Estimates, from a fitted model

# ML-estimated thermal conductivity [W/(m K)]; ML-estimated volume per atom V₀ [Å³]; ML-estimated tensile modulus [GPa]; ML-estimated Debye temperature [K]; ML-estimated enthalpy of formation from the elements [eV/atom]
Tb$_{12}$CdBr$_{15}$: 0.8 30.1 42 178 -1.7
LiLuW$_{2}$O$_{8}$: 3.1 11.79 110 328 -2.7
Ba4ErB3O10: 1.6 15.04 90 336 -3.2
CeFe4N12: 13 10.88 160 536 -0.04
Ba$_{2}$Sb$_{3}$As$_{2}$: 0.8 32.0 51 192 -0.76
Mg$_{2}$Ge$_{0.69}$Si$_{0.31}$: 3.9 21.6 110 499 -0.33
BaCuSiO4: 2.7 14.47 100 367 -2.6
IrTi$_{2}$: 15 15.64 180 329 -0.67
Y2InCuRh5: 27 16.76 170 292 -0.62
Tc3S4Cl: 2.4 19.59 56 247 -0.71
CeBe$_{3}$P$_{3}$: 7.2 15.84 150 491 -0.8
Sc$_{6}$Fe$_{3}$PbSe$_{13}$: 1.8 23.1 69 247 -1.3
Sb5Br7: 0.63 33.8 19 135 -0.51
Bi$_{0.83}$Sb$_{1.17}$S$_{3}$: 0.8 24.5 43 201 -0.30
TeS0.8O1.2: 2.1 20.3 36 203 -0.72
Li$_{9}$Dy$_{2}$Sb$_{2}$P$_{3}$: 2.0 18.10 90 372 -1.0